Values estimated by a neural network for materials that may not exist (not calculations)

ML-r2SCAN with HSE06 band edges run on Ba3Ca3Ru2Se8 in No. 2, Ru-on-Ba antisite (remark: further charges may be stable) finished: transition level above valence band (+1/0) = 0.42 eV
ML-hybrid DFT (HSE06) run on Cd2Ga2Hf3Li6S14 in No. 8, Cd-on-Li antisite (remark: further charges may be stable) finished: transition level above valence band (+1/0) = 2.14 eV